Machine-learning estimates, not calculations

Crystal	Theory	Remark	Result
Co2MnSi(111)/potassium telluride (111) stack	ML-estimated r2SCAN+rVV10	this method failed a lab check: work of separation	work of separation per unit area 0.83 J/m2
thorium dioxide (111)/strontium nitride iodide (11-20) stack	ML-estimated r2SCAN+rVV10	-	work of separation per unit area 0.53 J/m2
niobium(110)/BaMoO3(100) stack	ML-estimated r2SCAN+rVV10	-	work of separation per unit area 3.54 J/m2
AuZn(100)/CuAu3(110) stack	ML-estimated r2SCAN+rVV10	-	work of separation per unit area 2.65 J/m2
chrome carbide (001)/aluminum antimonide (100) stack	ML-estimated r2SCAN+rVV10	this method failed a lab check: work of separation	work of separation per unit area 2.42 J/m2
Pbcn W2C(111) on P42/mnm IrO2(100)	ML-estimated r2SCAN+rVV10	-	work of separation per unit area 4.38 J/m2
bismuth(01-12)/lithium antimonide (100) stack	ML-estimated r2SCAN+rVV10	this method failed a lab check: work of separation	work of separation per unit area 0.77 J/m2
film of CuZn(110) on Mo-terminated molybdenum diboride (0001) (rhombohedral molybdenum diboride type)	ML-estimated r2SCAN+rVV10	this method has passed no lab check, and failed one on pairs that react	interface separation energy 3.91 J/m2
PaAs2(001)/lead chlorofluoride (001) stack	ML-estimated r2SCAN+rVV10	this method failed a lab check: work of separation	work of separation per unit area 0.97 J/m2
trinickel silicide (111)/ThRh3(100) stack	ML-estimated r2SCAN+rVV10	-	work of separation per unit area 4.33 J/m2
film of rhodium(111) on zinc oxide (11−20) (wurtzite type)	ML-estimated r2SCAN+rVV10	this method failed a lab check: a work of adhesion's change between two substrates	interface separation energy 1.69 J/m2
film of zinc(0001) on zirconium silicate (100) (zircon type)	ML-estimated r2SCAN+rVV10	this method failed a lab check: a work of adhesion's change between two substrates	interface separation energy 0.57 J/m2
SrCaSi(100)/aluminum nitride (10-10) stack	ML-estimated r2SCAN+rVV10	-	work of separation per unit area 1.61 J/m2
iron rhodium (110)/cubic cadmium sulfide (110) stack	ML-estimated r2SCAN+rVV10	this method failed a lab check: work of separation	work of separation per unit area 1.57 J/m2
Cr(110) on TaB(111) (CrB structure)	ML-estimated r2SCAN+rVV10	this method has passed no lab check, and failed one on pairs that react	interface separation energy 4.42 J/m2
CaTi2O4(001)/gadolinium vanadate (110) stack	ML-estimated r2SCAN+rVV10	this method failed a lab check: work of separation	work of separation per unit area 1.54 J/m2
Pm-3m Ti3AlC(111) on P-3m1 SrMg2As2(0001)	ML-estimated r2SCAN+rVV10	this method failed a lab check: work of separation	work of separation per unit area 1.52 J/m2
indium(001)/NbRh3(100) stack	ML-estimated r2SCAN+rVV10	-	work of separation per unit area 3.38 J/m2
Pnma Cr3C(001) on P42/mnm CrO2(101)	ML-estimated r2SCAN+rVV10	-	work of separation per unit area 4.14 J/m2
lead fluoride (110)/praseodymium oxybromide (001) stack	ML-estimated r2SCAN+rVV10	-	work of separation per unit area 0.26 J/m2
tantalum diarsenide (10-1)/tantalum disilicide (10-10) stack	ML-estimated r2SCAN+rVV10	-	work of separation per unit area 2.05 J/m2
Im-3m Li(111) on Fm-3m NaBr(110)	ML-estimated r2SCAN+rVV10	this method failed a lab check: work of separation	work of separation per unit area 0.46 J/m2
LaPt2(111)/Cu3Au(111) stack	ML-estimated r2SCAN+rVV10	-	work of separation per unit area 2.97 J/m2
cobalt aluminide (100)/Mg3Nb6O11(0001) stack	ML-estimated r2SCAN+rVV10	this method failed a lab check: work of separation	work of separation per unit area 1.73 J/m2
film of molybdenum(110) on zirconium carbide (001) (rock salt type)	ML-estimated r2SCAN+rVV10	this method has passed no lab check, and failed one on pairs that react	interface separation energy 3.53 J/m2
YGe(111)/nickel carbide (01-12) stack	ML-estimated r2SCAN+rVV10	-	work of separation per unit area 3.29 J/m2
TiRe(110)/YNi2(111) stack	ML-estimated r2SCAN+rVV10	-	work of separation per unit area 3.72 J/m2
copper(110)/iron diselenide (010) stack	ML-estimated r2SCAN+rVV10	this method failed a lab check: work of separation	work of separation per unit area 1.72 J/m2
hafnium(10-11)/aluminum(111) stack	ML-estimated r2SCAN+rVV10	-	work of separation per unit area 3.12 J/m2
I-4 Ni3P(101) on P6/mmm ThIr5(11-21)	ML-estimated r2SCAN+rVV10	-	work of separation per unit area 4.2 J/m2
TiTc(111)/orthorhombic cesium lead bromide (010) stack	ML-estimated r2SCAN+rVV10	this method failed a lab check: work of separation	work of separation per unit area 1.69 J/m2
film of sodium(110) on dimolybdenum carbide (110) (ζ-Fe2N type)	ML-estimated r2SCAN+rVV10	this method has passed no lab check, and failed one on pairs that react	interface separation energy 1.38 J/m2